Crystal & Functional & Remark & Threshold voltage shift ΔV$_{th}$ [V] \\
\hline
amorphous SiO$_{2}$/HfO$_{2}$ stack with an oxide layer whose cations are 75% lead and 25% gallium & ML-r2SCAN & a learned potential made the glass; this method failed a lab check; the HfO2 is largely crystalline & -0.77 \\
amorphous SiO$_{2}$/HfO$_{2}$ stack with an oxide layer whose cations are 75% silver and 25% lutetium & ML-r2SCAN & a learned potential made the glass; this method failed a lab check; the HfO2 is largely crystalline & -0.87 \\
amorphous SiO$_{2}$/HfO$_{2}$ stack with an oxide layer whose cations are 50% lead and 50% strontium & ML-r2SCAN & a learned potential made the glass; this method failed a lab check; the HfO2 is largely crystalline & -1.10 \\
amorphous SiO$_{2}$/HfO$_{2}$ stack with an oxide layer whose cations are 50% scandium and 50% neodymium & ML-r2SCAN & a learned potential made the glass; this method failed a lab check; the HfO2 is largely crystalline & -0.38 \\
amorphous SiO2/HfO2 with an oxide layer of 50% Be and 50% Nb & ML-r2SCAN & a learned potential made the glass; this method failed a lab check; the HfO2 is largely crystalline & -0.03 \\
amorphous SiO$_{2}$/HfO$_{2}$ stack with an oxide layer whose cations are 75% tungsten and 25% rubidium & ML-r2SCAN & a learned potential made the glass; this method failed a lab check; the HfO2 is largely crystalline & -0.88 \\
amorphous SiO$_{2}$/HfO$_{2}$ stack with an oxide layer whose cations are 50% calcium and 50% samarium & ML-r2SCAN & a learned potential made the glass; this method failed a lab check; the HfO2 is largely crystalline & -0.72 \\
amorphous SiO$_{2}$/HfO$_{2}$ stack with an oxide layer whose cations are 75% indium and 25% dysprosium & ML-r2SCAN & a learned potential made the glass; this method failed a lab check; the HfO2 is largely crystalline & -0.20 \\
SiO$_{2}$/HfO$_{2}$ (amorphous, oxide dipole layer with Mg/Tl = 50/50, Mg + Tl dose: 3.6×10¹⁴ atoms/cm²) & ML-r2SCAN & a learned potential made the glass; this method failed a lab check; the HfO2 is largely crystalline & -0.83 \\
amorphous SiO2/HfO2 with an oxide layer of 75% Dy and 25% Lu & ML-r2SCAN & a learned potential made the glass; this method failed a lab check; the HfO2 is largely crystalline & -0.35 \\
amorphous SiO2/HfO2 with an oxide layer of 75% Pb and 25% Hg & ML-r2SCAN & a learned potential made the glass; this method failed a lab check; the HfO2 is largely crystalline & -0.90 \\
SiO$_{2}$/HfO$_{2}$ (amorphous, oxide dipole layer with Mg/V = 50/50, Mg + V dose: 3.6×10¹⁴ atoms/cm²) & ML-r2SCAN & a learned potential made the glass; this method failed a lab check; the HfO2 is largely crystalline & -0.20 \\
amorphous SiO$_{2}$/HfO$_{2}$ stack with an oxide layer whose cations are 75% aluminum and 25% yttrium & ML-r2SCAN & a learned potential made the glass; this method failed a lab check; the HfO2 is largely crystalline & -0.02 \\
amorphous SiO$_{2}$/HfO$_{2}$ stack with an oxide layer whose cations are 75% germanium and 25% tungsten & ML-r2SCAN & a learned potential made the glass; this method failed a lab check; the HfO2 is largely crystalline & -0.16 \\
amorphous SiO$_{2}$/HfO$_{2}$ stack with an oxide layer whose cations are 75% rubidium and 25% tin & ML-r2SCAN & a learned potential made the glass; this method failed a lab check; the HfO2 is largely crystalline & -1.62 \\
amorphous SiO2/HfO2 with an oxide layer of 50% Nb and 50% Yb & ML-r2SCAN & a learned potential made the glass; this method failed a lab check; the HfO2 is largely crystalline & -0.08 \\
SiO$_{2}$/HfO$_{2}$ (amorphous, oxide dipole layer with Mg/Sc = 50/50, Mg + Sc dose: 10.9×10¹⁴ atoms/cm²) & ML-r2SCAN & a learned potential made the glass; this method failed a lab check; the HfO2 is largely crystalline & -0.26 \\
amorphous SiO$_{2}$/HfO$_{2}$ stack with an oxide layer whose cations are 50% lithium and 50% titanium & ML-r2SCAN & a learned potential made the glass; this method failed a lab check; the HfO2 is largely crystalline & -0.63 \\
amorphous SiO$_{2}$/HfO$_{2}$ stack with an oxide layer whose cations are 75% gadolinium and 25% indium & ML-r2SCAN & a learned potential made the glass; this method failed a lab check; the HfO2 is largely crystalline & -0.37 \\
amorphous SiO$_{2}$/HfO$_{2}$ stack with an oxide layer whose cations are 50% gallium and 50% scandium & ML-r2SCAN & a learned potential made the glass; this method failed a lab check; the HfO2 is largely crystalline & -0.03 \\
amorphous SiO$_{2}$/HfO$_{2}$ stack with an oxide layer whose cations are 75% radium and 25% yttrium & ML-r2SCAN & a learned potential made the glass; this method failed a lab check; the HfO2 is largely crystalline & -0.97 \\
amorphous SiO$_{2}$/HfO$_{2}$ stack with an oxide layer whose cations are 50% lithium and 50% yttrium & ML-r2SCAN & a learned potential made the glass; this method failed a lab check; the HfO2 is largely crystalline & -0.67 \\
amorphous SiO$_{2}$/HfO$_{2}$ stack with an oxide layer whose cations are 50% polonium and 50% tantalum & ML-r2SCAN & a learned potential made the glass; this method failed a lab check; the HfO2 is largely crystalline & -0.80 \\
amorphous SiO$_{2}$/HfO$_{2}$ stack with an oxide layer whose cations are 75% sodium and 25% indium & ML-r2SCAN & a learned potential made the glass; this method failed a lab check; the HfO2 is largely crystalline & -1.33 \\
amorphous SiO$_{2}$/HfO$_{2}$ stack with an oxide layer whose cations are 75% promethium and 25% lead & ML-r2SCAN & a learned potential made the glass; this method failed a lab check; the HfO2 is largely crystalline & -0.67 \\
amorphous SiO$_{2}$/HfO$_{2}$ stack with an oxide layer whose cations are 75% samarium and 25% bismuth & ML-r2SCAN & a learned potential made the glass; this method failed a lab check; the HfO2 is largely crystalline & -0.60 \\
amorphous SiO$_{2}$/HfO$_{2}$ stack with an oxide layer whose cations are 50% cerium and 50% dysprosium & ML-r2SCAN & a learned potential made the glass; this method failed a lab check; the HfO2 is largely crystalline & -0.44 \\
amorphous SiO$_{2}$/HfO$_{2}$ stack with an oxide layer whose cations are 75% lithium and 25% lanthanum & ML-r2SCAN & a learned potential made the glass; this method failed a lab check; the HfO2 is largely crystalline & -0.84 \\
amorphous SiO2/HfO2 with an oxide layer of 75% Nd and 25% C & ML-r2SCAN & a learned potential made the glass; this method failed a lab check; the HfO2 is largely crystalline & -0.53 \\
amorphous SiO$_{2}$/HfO$_{2}$ stack with an oxide layer whose cations are 75% praseodymium and 25% molybdenum & ML-r2SCAN & a learned potential made the glass; this method failed a lab check; the HfO2 is largely crystalline & -0.48 \\
amorphous SiO$_{2}$/HfO$_{2}$ stack with an oxide layer whose cations are 50% lanthanum and 50% protactinium & ML-r2SCAN & a learned potential made the glass; this method failed a lab check; the HfO2 is largely crystalline & -0.35 \\
amorphous SiO$_{2}$/HfO$_{2}$ stack with an oxide layer whose cations are 75% beryllium and 25% lutetium & ML-r2SCAN & a learned potential made the glass; this method failed a lab check; the HfO2 is largely crystalline & -0.03 \\